Calculated results with some random noise added

* ferroelectric orthorhombic HfO2, La–Ta defect pair (LaHf–TaHf): approximate HSE06 hybrid DFT (remark: the host may rearrange around La_Hf–Ta_Hf(+2); the host may rearrange around La_Hf(+1)) E_bind (positive if bound) for La_Hf^+1 + Ta_Hf^+1 ⇌ (La_Hf-Ta_Hf)^+2 0.11 eV
* alpha-Al2O3, C–Cl defect pair (CO–ClO): approximate HSE06 hybrid DFT transition level ε(0/+1) measured from the VBM 3.52 eV
* CaF2 (Fm-3m), Br migration by the interstitial mechanism, fluorite-type, charge -1: approximate HSE06 hybrid DFT barrier to migration along the (1 1 1) plane 0.17 eV
* BN (F-43m, cubic), diffusion of B-site Y via B vacancies, zinc-blende, charge state -3: approximate r2SCAN meta-GGA migration barrier in all three dimensions 5.02 eV
* ZnTe, diffusion of Te-site Se via Te vacancies, charge state 0: approximate HSE06 hybrid DFT migration barrier in all three dimensions 2.37 eV
* GaAs, diffusion of Ga-site Al via Ga vacancies, charge state -3: approximate r2SCAN meta-GGA migration barrier in all three dimensions 2.08 eV
* GaN, Zn–vacancy defect pair (ZnGa–VGa): approximate HSE06 hybrid DFT (remark: Zn_Ga–v_Ga(0) can rearrange into a lower defect; the host may rearrange around Zn_Ga–v_Ga(0); Zn_Ga–v_Ga can rearrange into a lower defect) E_bind (positive if bound) for Zn_Ga^-1 + V_Ga^+1 ⇌ (Zn_Ga-V_Ga)^0 0.67 eV
* La2O3 (P-3m1, trigonal), diffusion of interstitial H, hexagonal, charge state -1: approximate HSE06 hybrid DFT barrier to migration along the (0 0 1) plane 1.52 eV
* HfZrO4 (Pc), F on O's site next to Sr on Hf's site, an ordered alloy: approximate HSE06 hybrid DFT E_bind (positive if bound) for E_F at the CBM 0.15 eV
* AlN, Mg–Mg defect pair (MgAl–MgAl): approximate HSE06 hybrid DFT E_bind (positive if bound) for neutral defects 0.15 eV
* β-Ga2O3, Cl–Zr defect pair (ClO–ZrGa): approximate HSE06 hybrid DFT (remark: the host may rearrange around Cl_O–Zr_Ga(0); at or just beyond a band edge in HSE06) transition level ε(0/+2) measured from the VBM 4.35 eV
* alpha-quartz SiO2 (P3_221, trigonal), F–Hf defect pair (FO–HfSi): approximate HSE06 hybrid DFT E_bind (positive if bound) for F_O^+1 + Hf_Si^0 ⇌ (F_O-Hf_Si)^+1 1.18 eV
* zinc-blende BAs, C–Si defect pair (CAs–SiAs): approximate HSE06 hybrid DFT E_bind (positive if bound) for neutral defects -0.38 eV
* monoclinic ZrO2 (P21/c), Hf on Zr's site next to a vacancy of O: approximate HSE06 hybrid DFT E_bind (positive if bound) for neutral defects -0.22 eV
* CdTe, As–Cl defect pair (AsTe–ClTe): approximate HSE06 hybrid DFT (remark: the host may rearrange around As_Te–Cl_Te(+2); the host may rearrange around As_Te(+1)) E_bind (positive if bound) for E_F at the VBM 0.05 eV